## C₁₂H₉Cl₂CuN₃Se (Cc, No. 9)
ML-r2SCAN+rVV10 results
formation energy: 0.0 eV/atom

## intermetallic NaZnBi₆ (P312, No. 149)
ML-r²SCAN results
formation energy: 0.0 eV/atom